Predictions of a model fitted to DFT for known or invented materials:

Sr2Al2O5 (strontium aluminum oxide) [Ima2] | ML-DFT (r2SCAN) | vibrational Helmholtz energy A_vib at 298 K: 42 meV atom⁻¹